Machine-learning estimates for materials that may not exist.

Formula & Space group & Theory & Estimated bandgap [eV] \\
\hline
InSr₂NaFr₂As₂Te₂ & Ibam, orthorhombic & ML-r²SCAN & 1.59 \\